Output of a DFT surrogate for real and hypothetical materials.

compound	theory	unrelaxed work of separation [J/m²]
monolayer PtS2 on Zn(10-10)	ML-r2SCAN+rVV10	0.51
monolayer α-In2Se3 (tetrahedral In down) on Co(0001)	ML-r2SCAN+rVV10	2.00
single-layer SnO supported on Ti(10-10)	ML-r2SCAN+rVV10	2.79
single-layer WS2 supported on Mo(111)	ML-r2SCAN+rVV10	1.58
monolayer Sb2Te3 on Fe(110)	ML-r2SCAN+rVV10	2.26
single-layer ZrNCl supported on HfTe2	ML-r2SCAN+rVV10	0.20
single-layer Bi2Se3 supported on Cd(0001)	ML-r2SCAN+rVV10	0.49
monolayer MoSi2N4 on Td-WTe2	ML-r2SCAN+rVV10	0.26
single-layer antimonene supported on TaN(100)	ML-r2SCAN+rVV10	2.28
single-layer PtTe2 supported on Pb(100)	ML-r2SCAN+rVV10	0.49
single-layer MoS2 supported on Cu(110)	ML-r2SCAN+rVV10	1.13
single-layer WSSe (Se side down) supported on ZrSiTe	ML-r2SCAN+rVV10	0.29
single-layer Bi2Se3 supported on As(01-12)	ML-r2SCAN+rVV10	0.33
single-layer ZrS3 supported on VSe2	ML-r2SCAN+rVV10	0.29
single-layer Sb2Te3 supported on ZrSiSe	ML-r2SCAN+rVV10	0.31
single-layer MoS2 supported on Re(0001)	ML-r2SCAN+rVV10	1.61
single-layer WSi2N4 supported on Td-MoTe2	ML-r2SCAN+rVV10	0.27
single-layer GeS supported on Re(10-10)	ML-r2SCAN+rVV10	3.63
single-layer TiS3 supported on ZrSiSe	ML-r2SCAN+rVV10	0.31
single-layer MoSi2N4 supported on TiS2	ML-r2SCAN+rVV10	0.29
single-layer SnO supported on Co(10-10)	ML-r2SCAN+rVV10	1.62
monolayer PbI2 on Ti(0001)	ML-r2SCAN+rVV10	3.08
monolayer WSe2 on WSi2(110)	ML-r2SCAN+rVV10	0.67
monolayer GeS on TaN(100)	ML-r2SCAN+rVV10	2.70